Estimates, from a fitted model

# ML-estimated forbidden gap [eV]; ML-estimated thermal conductivity [W/(cm K)]; ML-estimated volume per atom [Å³/atom]
Ga4GeSe7, 2.5 0.0125 25.2
Sn₂AsS₀.₉Se₁.₁Br₃, 2.0 0.0062 29.1
Cs₂GeAs₂, 1.3 0.0098 36.5
cubic In₁.₈Sc₀.₂O₃ (indium scandium oxide) (space group Ia3̄, #206), 3.6 0.070 12.84
Na4Ni4O19, 1.4 0.0395 12.33
Gd₁.₃Y₀.₇Se₃ (gadolinium yttrium selenide), 1.5 0.0105 25.3
BPSe₄, 2.2 0.0375 24.7
MnSbTe5C5, 1.8 0.0210 28.0
Cs₂NaGaCl₆ (cesium sodium gallium chloride), 5.3 0.0082 28.2
CoCS2.85Se0.15 (space group R-3c), 1.9 0.0297 17.63
Ho₂Se₀.₃S₂.₇, 2.6 0.0171 23.0
EuO₁₃ (europium oxide), 2.4 0.0175 14.81
C7Br4Cl4FGaO, 3.0 0.0104 22.7
orthorhombic Li₂CuBr₄ (lithium copper bromide) (space group Pnma, #62), 2.0 0.0111 23.7
Cs₃Er₃MgHg₃Se₁₀, 2.3 0.00473 29.8
Cd₀.₉₅Hg₀.₀₅Te (cadmium mercury telluride), 1.3 0.0242 33.3
K3Bi0.24B5.76ClO10, 5.3 0.0190 13.67
rhombohedral Sc₀.₉₅Y₀.₀₅AgO₂ (scandium yttrium silver oxide) (space group R3̄m, #166), 3.9 0.054 13.88
Al₀.₉₆In₀.₀₄As₀.₀₇₉Sb₀.₉₂₁, 1.6 0.124 28.6
AsO₆STl, 4.7 0.0178 14.55
Cr0.75Eu0.25Cl3, 2.2 0.0128 23.7
Tl₆TeI₄, 1.8 0.00313 37.9
Gd₃B₀.₈₅Fe₀.₁₅S₃O₃, 2.2 0.0178 17.06
monoclinic Ag₂In₂Sn₀.₉Si₀.₁S₆ (space group Cc, #9), 2.0 0.0069 23.4